{"compound": "KCuO₂(010) [Cmcm] with a LiOH(001) [P4/nmm] overlayer", "method": "ML-r2SCAN+rVV10 with HSE06 band edges", "conduction-band edge of LiOH above that of KCuO₂ [eV]": 1.78}
{"compound": "CaPtSbO₆", "space_group": "P312, No. 149", "method": "ML-r2SCAN", "reflectivity at the dip [%]": 9.0}